Calculated results with some random noise added

We ran approximate HSE06 on a nearest-neighbor pair of Sn at a Ga site and Cl replacing an O atom in monoclinic Ga2O3 and found that its stabilization energy of the pair in Cl_O(+1) + Sn_Ga(+1) → Cl_O–Sn_Ga(+2) is -0.91 eV.
When the Al_Hf substitutional defect immediately neighbouring substitutional Sr on the Hf site in monoclinic HfO2 is calculated with approximate HSE06, the binding energy (positive if they attract) (Al_Hf(-1) + Sr_Hf(-2) → Al_Hf–Sr_Hf(-3)) is 0.29 eV.